Rough figures, taken from calculations and perturbed at random.

Our approximate HSE estimate of the (0/-1) defect level above the top of the valence band for Sn on C's site next to a vacancy of C in C (Fd-3m) is 2.5 eV.
Approximate HSE puts the association energy ((C_S-Re_Mo)⁰ from C_S⁻¹ + Re_Mo⁺¹, positive means attraction) for C on S's site next to Re on Mo's site in 2H-MoS2 (P63/mmc) (remark: the donor level of Re_Mo is probably too deep) at 0.98 eV.
Checked the approximate r²SCAN grain boundary segregation free energy for Ti in Ru at 650 K and got -0.29 eV.
The ΔE relative to the closest pair (lowest found, q = -3, d = 4.37 Å) obtained with approximate r²SCAN for C on N's site next to Li on Al's site in wurtzite AlN (P63mc) (remark: C_N–Li_Al can rearrange into a lower defect) is about -0.84 eV.
In the case of sample 13 of the S-doped a-Ti₀.₅₀Si₀.₅₀/Si contact (dopant on Si site 12 of the film, coordination shell of 7 Ti), the dopant segregation energy referenced to the bulk from approximate r2SCAN (VASP, relaxed) is -2.78 eV.
The short answer is that the approximate HSE ΔE_m for 3D migration for Taᵢ migration in fluorite-type calcium difluoride (Fm3̄m, 2+ charge state, unpaired electrons: 1) is 2.80 eV.
